Learned estimates of DFT results (not calculations)

Q: What does ML-DFT-r2SCAN give for the interchange of one Zn atom and one Mo atom in ZnNiMo (F-43m) (charge: 0)?
A: The site-exchange energy for two neighboring atoms is 1.5 eV.